Estimated by a model fitted to DFT

cobalt aluminide (110)/tantalum nitride (10−11) (ε-TaN structure) by ML-predicted r2SCAN+rVV10 (remark: this method has passed no lab check, and failed one on pairs that react) → reversible work per unit area to separate the interface into two free surfaces 3.18 J/m^2
P42/nmc HfO2(100) on F-43m ZnS(100) by ML-predicted r2SCAN+rVV10 → work per unit area to separate the interface into two free surfaces 1.18 J/m^2
Fm-3m NdTe(100) on Fd-3m LaMg2(111) by ML-predicted r2SCAN+rVV10 → work per unit area to separate the interface into two free surfaces 1.14 J/m^2
lanthanum bismuthide (100) (Fm-3m)/Gd2BiO2(001) (I4/mmm) by ML-predicted r2SCAN+rVV10 → work per unit area to separate the interface into two free surfaces 1.43 J/m^2
La4Ti3O12(10-14) (R-3)/strontium molybdate (001) (I41/a) by ML-predicted r2SCAN+rVV10 → work per unit area to separate the interface into two free surfaces 0.97 J/m^2
TiGa3(001) (I4/mmm)/SiC2N4(110) (Pn-3m) by ML-predicted r2SCAN+rVV10 (remark: this method failed a lab check: work of separation) → work per unit area to separate the interface into two free surfaces 0.62 J/m^2
manganese phosphorus trisulfide (001) (C2/m)/mercuric iodide (001) (P42/nmc) by ML-predicted r2SCAN+rVV10 → work per unit area to separate the interface into two free surfaces 0.19 J/m^2
ScRh3(110) (Pm-3m)/BaAu2P4(001) (Fddd) by ML-predicted r2SCAN+rVV10 (remark: this method failed a lab check: work of separation) → work per unit area to separate the interface into two free surfaces 3.74 J/m^2
HgIn(01-12) (R-3m)/silver chloride (100) (Fm-3m) by ML-predicted r2SCAN+rVV10 (remark: this method failed a lab check: work of separation) → work per unit area to separate the interface into two free surfaces 0.68 J/m^2
calcium hydride (001) (Pnma)/strontium yttrium oxide (100) (Pnma) by ML-predicted r2SCAN+rVV10 → work per unit area to separate the interface into two free surfaces 1.23 J/m^2
zinc oxide (11-20) (P63mc)/Bi2GeO5(100) (Cmc21) by ML-predicted r2SCAN+rVV10 → work per unit area to separate the interface into two free surfaces 2.07 J/m^2
Pt3Sn(111)/scandium disilicate (110) (thortveitite structure) by ML-predicted r2SCAN+rVV10 (remark: this method failed a lab check: a work of adhesion's change between two substrates) → reversible work per unit area to separate the interface into two free surfaces 0.71 J/m^2